The following values are all machine-learning estimates of the named functional's results, rather than calculations or measurements. Some random noise has been added.

The table lists the surrogate HSE pair binding strength (energy by which the neutral pair lies below its separate neutral constituents) for MoS2 monolayer containing an adsorbed Sc atom and the Ca_Mo substitutional defect as nearest neighbours as 2.7 eV.
The value we adopt for the surrogate HSE binding energy Eb (neutral defects, energy cost of separating the pair) of Zn on Si's site next to interstitial Pd in zinc-blende SiGe (F-43m, an ordered alloy) is 1.4 eV.
The short answer is that the surrogate HSE binding energy (positive if they attract) (between neutral defects) for the Ni_i-Cr_i associate in cubic BAs is about 1.2 eV.
The surrogate HSE association energy (energy released on pairing) for neutral defects for a Nb-for-Sn substitution complexed with Fe at an interstitial site in rutile tin dioxide is about 0.8 eV.
As for the Sr<sub>Zn</sub>–Vac<sub>Zn</sub> center in zinc telluride ZnTe, the pairing energy (> 0 is attractive) for neutral defects with surrogate HSE comes out at about 0.6 eV.
This section concerns the BeAl3V complex in germanium, whose vacancy-dopant cluster binding energy (amount by which the neutral cluster lies below all its isolated neutral parts) in surrogate HSE is 1.9 eV.
The surrogate HSE pair binding energy (neutral defects, energy released on pairing) for a complex of a P atom occupying a Zn lattice site and a Li atom occupying a Zn lattice site in zinc(II) selenide is 3.14 eV.
